Surrogate-model predictions

With ML-predicted HSE, we obtain for N_{O}-Zn_{Zr} in ordered Hf0.5Zr0.5O2 (space group Pc, monoclinic) (alloy in an ordered configuration) (remark: shallow levels aren't counted) a transition level above valence band (+1/-1) of 2.45 eV.
Calculations on Re on Al's site next to interstitial Cr in wurtzite AlN (space group P63mc) with estimated HSE (remark: shallow levels aren't counted) yield a transition level above valence band (+4/+3) of 0.88 eV.
Calculations on Cd_{La}-F_{O} in hexagonal lanthanum oxide with estimated HSE (remark: shallow levels aren't counted) yield a transition level above valence band (0/-2) of 4.82 eV.
With estimated HSE, we obtain for Cu_{Sr}-K_{i} in tetragonal strontium titanate (remark: shallow levels aren't counted) a transition level above valence band (+1/0) of 1.09 eV.
With ML-estimated HSE, we obtain for C_{N}-Ga_{N} in wurtzite gallium nitride (remark: shallow levels aren't counted) a transition level above valence band (0/-1) of 2.34 eV.
With ML-predicted HSE, we obtain for Be_{Ga}-Cu_{Ga} in beta-gallium oxide (remark: shallow levels aren't counted) a transition level above valence band (+2/+1) of 0.3 eV.
With surrogate HSE, we obtain for C_{O}-Cr_{i} in wurtzite beryllium oxide (space group P63mc, hexagonal) (remark: shallow levels aren't counted) a transition level above valence band (-2/-4) of 9.53 eV.
With estimated HSE, we obtain for B_{Si}-P_{N} in beta-silicon nitride (remark: shallow levels aren't counted) a transition level above valence band (0/-1) of 2.03 eV.
Calculations on Be_{La}-Sc_{La} in rhombohedral lanthanum aluminate with estimated HSE (remark: shallow levels aren't counted) yield a transition level above valence band (0/-1) of 0.7 eV.
With surrogate HSE, we obtain for P_{O}-V_{Mg} in periclase (magnesium oxide) (remark: shallow levels aren't counted) a transition level above valence band (+5/+3) of 0.56 eV.
Calculations on As_{P}-F_{i} in zincblende indium phosphide (space group F-43m, cubic) with ML-estimated HSE (remark: shallow levels aren't counted) yield a transition level above valence band (+1/-1) of 0.35 eV.
With estimated HSE, we obtain for Cl_{C}-Cl_{C} in 4H-silicon carbide (space group P63mc, hexagonal) (remark: shallow levels aren't counted) a transition level above valence band (+3/+2) of 1.49 eV.